Predictions of a model fitted to DFT for real and hypothetical materials.

B4Ge2W(112) surface [Immm] / ML-r2SCAN / fluorine adsorption energy calculated with the r²SCAN functional -1.31 eV
La3FeCu [C2/m], (31-2) surface / ML-RPBE / DFT (RPBE) adsorption energy for N* -1.93 eV